Neural-network predictions for real and hypothetical materials (not first-principles results):

triclinic Ni₂CuPt₃(PO₄)₆ (P1) by ML-r²SCAN+U shifted to the HSE06 gap -> refractive index extrapolated to infinite wavelength 1.93
trigonal rubidium calcium lanthanum bromide (RbCaLaBr₆) (P-31c) by ML-r²SCAN+rVV10 shifted to the HSE06 gap -> refractive index extrapolated to infinite wavelength 1.68
triclinic C₁₀H₁₀OOs (P-1) by ML-r²SCAN+rVV10 shifted to the HSE06 gap -> refractive index extrapolated to infinite wavelength 1.91
rhombohedral cesium scandium zirconium oxide (Cs₃Sc₃ZrO₈) (R-3m) by ML-r²SCAN+rVV10 shifted to the HSE06 gap -> refractive index extrapolated to infinite wavelength 1.93
LaGdAl2O5 (P2/c) by ML-r²SCAN shifted to the HSE06 gap -> refractive index extrapolated to infinite wavelength 2.24
orthorhombic cesium aluminum antimonide (Cs₃AlSb₂) (Ibam) by ML-r²SCAN+rVV10 shifted to the HSE06 gap -> refractive index extrapolated to infinite wavelength 2.63
triclinic calcium iron oxide (Ca₂Fe₂₂O₃₃) (P1) by ML-r²SCAN+U shifted to the HSE06 gap -> refractive index extrapolated to infinite wavelength 2.37
rhombohedral magnesium iridium fluoride (MgIrF₆) (R-3) by ML-r²SCAN+U shifted to the HSE06 gap -> refractive index extrapolated to infinite wavelength 1.64
monoclinic vanadium bismuth cobalt oxide (V₄BiCo₃O₁₂) (Cm) by ML-r²SCAN+U shifted to the HSE06 gap -> refractive index extrapolated to infinite wavelength 2.55
Sr5Gd6Y4Se20 (P-1) by ML-r²SCAN+rVV10 shifted to the HSE06 gap -> refractive index extrapolated to infinite wavelength 2.48
triclinic Mn₂Cr₃Sb(PO₄)₆ (P1) by ML-r²SCAN+U shifted to the HSE06 gap -> refractive index extrapolated to infinite wavelength 1.78
monoclinic In₃Bi₉Rh₂Se₁₈S₃ (P2₁/c) by ML-r²SCAN shifted to the HSE06 gap with spin–orbit coupling -> refractive index extrapolated to infinite wavelength 4.02